# A fitted model's guesses (not calculations)

Nb$_2$CS$_2$–single-layer PbI$_2$ interface; ML-r²SCAN+rVV10; work of separation without relaxation 0.21 J/m²
Cd$_3$Hg$_3$Br$_8$Cl$_4$ [P$\bar{4}$m2]; ML-HSE; estimated E$_{gap}$ 2.81 eV
Mg$_4$Ni$_2$CuAgSb$_4$ (010) [Pc]; ML-RPBE; DFT-RPBE adsorption energy E$_{ads}$ of N 0.63 eV
Au in Cu at 800 K; ML-r²SCAN; GB segregation free energy -0.32 eV
Ga$_3$MoO$_6$ [Cm]; ML-HSE; estimated E$_{gap}$ 1.99 eV
Si$_{1-x}$Ge$_x$ (x = 0.90625)/GaAs heterojunction, strained to Al$_{0.5}$Ga$_{0.5}$As (001); ML-HSE06 + spin-orbit coupling (remark: this method failed a lab check); hole barrier from Si$_{0.09375}$Ge$_{0.90625}$ into GaAs 0.51 eV
non-crystalline Si$_{0.72}$La$_{0.15}$B$_{0.13}$O$_{1.86}$; ML-r²SCAN+rVV10 (remark: a learned potential made the glass); material density 2.91 g/cm^3
BeCdGeS4 [No. 82]; ML-HSE06+D3; estimated E$_{gap}$ 3.54 eV
Ba$_2$Mg$_6$Al [C2/m]; ML-r²SCAN; modulus of elasticity in shear 15.8 GPa
cubic BaF$_2$(110) deposited on tetragonal BaS$_3$(100); ML-r²SCAN+rVV10 (remark: this method failed a lab check); work of separation per unit area 0.41 J/m²
NaB6 [Pm-3m]; ML-r²SCAN; modulus of elasticity in shear 80 GPa
Na2SnSe3 [P-1], (221) surface, from the bulk band edges; ML-HSE; VBM depth below vacuum 5.84 eV
Fe2Pt3Al [C2/m], (001) surface; ML-r²SCAN; work function Φ 4.59 eV
β-(Al$_x$Ga$_{1-x}$)$_2$O$_3$ (x = 0.125)/β-Al$_{0.25}$In$_{0.5}$Ga$_{1.25}$O$_3$ heterojunction, strained to β-Al$_{0.5}$In$_{0.5}$GaO$_3$ (001); an ML model of a dielectric-dependent hybrid + spin-orbit coupling (remark: this method failed a lab check); electron barrier from β-Al$_{0.25}$Ga$_{1.75}$O$_3$ into β-Al$_{0.25}$In$_{0.5}$Ga$_{1.25}$O$_3$ -0.24 eV
Zr2Ta3Ge4 [P21/c], (11-3) surface; ML-r²SCAN; work function Φ 4.11 eV
GaAs$_{1-x}$Sb$_x$ (x = 0.6875)/Al$_x$Ga$_{1-x}$Sb (x = 0.3125) heterojunction, strained to InP$_{0.75}$Sb$_{0.25}$ (001); ML-HSE06 + spin-orbit coupling (remark: this method failed a lab check); electron barrier from GaAs$_{0.3125}$Sb$_{0.6875}$ into Al$_{0.3125}$Ga$_{0.6875}$Sb 0.59 eV
Rb$_2$MoO$_4$ [I2$_1$2$_1$2$_1$]; ML-r²SCAN; electronic contribution to the dielectric constant 2.57
bcc Cs(111) deposited on cubic HfN(100); ML-r²SCAN+rVV10 (remark: this method failed a lab check); work of separation per unit area 0.32 J/m²
Zr [P6/mmm], F as a dilute alloying solute; ML-r²SCAN; solution energy relative to the elemental solute -2.37 eV
bilayer SrCr$_2$O$_4$; ML-r²SCAN+rVV10 (remark: this method failed a lab check); separation energy per unit area 0.425 J/m²
Pb(111)–LaGaO$_3$(010) interface; ML-r²SCAN+rVV10 with HSE06 band edges; barrier height Φ$_{Bn}$ 2.51 eV
cubic YPt$_3$(111) contact to trigonal BaMg$_2$P$_2$(0001); ML-r²SCAN+rVV10 with HSE06 band edges (remark: this method failed a lab check); barrier height Φ$_{Bn}$ 0.42 eV
EuAlGe$_2$P [P$\bar{6}$m2]; ML-HSE; estimated E$_{gap}$ 0.00 eV
Nb$_3$Al/amorphous HfO$_2$; ML-r²SCAN (remark: a learned potential made the glass; this method failed a lab check); metal gate effective work function 3.70 eV